Estimated by a model fitted to DFT

{"formula": "monoclinic HfO2", "case": "first-neighbour pair formed by a single Nb atom replacing Hf and Re substituting for Hf", "xc": "surrogate HSE06", "binding energy (positive if they attract) (Nb_Hf(0) + Re_Hf(0) → Nb_Hf–Re_Hf(0)) [eV]": 0.13}